Estimates from a network trained on simulations for possibly hypothetical materials.

## a-Zr$_{25.2}$Al$_{5.5}$Mg$_{4.7}$B$_{3.9}$O$_{43.7}$N$_{17}$
ML-r²SCAN+rVV10 results
remark: a learned potential made the glass
Young's modulus: 139 GPa

## amorphous SiO$_{2}$/HfO$_{2}$ with a mixed-oxide dipole layer (50% Sn, 50% Ho)
ML-DFT-r2SCAN results
remark: a learned potential made the glass; this method failed a lab check; the HfO2 is largely crystalline
threshold shift: -0.177 V

## orthorhombic SrIrAl$_{4}$ (No. 51)
ML-DFT-r2SCAN results
resistivity at 300 K: 24.2 μΩ cm

## junction between In$_{x}$Ga$_{1-x}$As (x = 0.1875) and Al$_{0.75}$Ga$_{0.25}$As$_{0.625}$P$_{0.375}$, pseudomorphic on Si$_{0.4375}$Ge$_{0.5625}$(001)
ML-HSE06 with spin–orbit coupling results
remark: this method failed a lab check
hole barrier from the first layer into the second: 0.72 eV

## SrZnO2 (Pnma), (001) surface, from the bulk band edges
ML-DFT-r2SCAN results
ionization potential: 5.79 eV

## film of Au(001) on Ti$_{2}$N(110) (anti-rutile structure)
ML-r²SCAN+rVV10 results
remark: this method failed a lab check
work of separation: 3.49 J/m²

## tetragonal Mg$_{3}$ZnCuPd$_{3}$Au (No. 139)
ML-DFT-r2SCAN results
energy of formation: -0.54 eV per atom

## cubic SrHfO$_{3}$ (2 1 0) (No. 221), from the bulk band edges
ML-DFT-r2SCAN results
ionization potential: 4.83 eV

## NbW4 (R-3m), (10-17) surface
ML-DFT-r2SCAN results
surface energy: 3.48 J/m²

## a-Te-Sb-Ge-S-Si (19 at.% Sb, 16 at.% Ge, 12 at.% S and 7 at.% Si, balance Te)
an ML model of a learned potential results
density: 5.00 g/cm³

## Tc3Ge (C2/m)
ML-DFT-r2SCAN results
shear modulus: 122 GPa

## CaSO$_{4}$(010) [Cmcm] grown on RbPrSe$_{2}$(0001) [R-3m]
ML-r²SCAN+rVV10 with HSE06 band edges results
remark: 4f levels left out
valence offset (film less substrate): -6.25 eV